Estimates, from a fitted model

# ML-estimated melting temperature [K]; ML-estimated characteristic Debye temperature [kelvins]; ML-estimated formation enthalpy [eV/atom]; ML-estimated highest Γ-point phonon frequency [cm^-1]
Cs<sub>0.9</sub>Rb<sub>1.1</sub> intermetallic | 314, 46.7, -0.05, 133
CaMn | 1142, 255, 0.02, 221
Al<sub>2</sub>Sn<sub>4</sub>CN<sub>6</sub> (Pnma) | 1226, 364, -0.34, 1330
Ba<sub>2</sub>Dy<sub>2</sub>O<sub>7</sub>Si | 2112, 378, -3.59, 870
sodium lead oxide (Na<sub>8</sub>PbO<sub>6</sub>) (R-3) | 1224, 402, -1.52, 469
strontium holmium tungsten oxide (Sr<sub>6</sub>Ho<sub>2</sub>W<sub>2</sub>O<sub>15</sub>) | 2396, 389, -3.17, 815
Rb<sub>2</sub>AsCl<sub>5</sub> | 728, 171, -1.49, 322
Cu<sub>3</sub>Li intermetallic | 1084, 329, -0.05, 360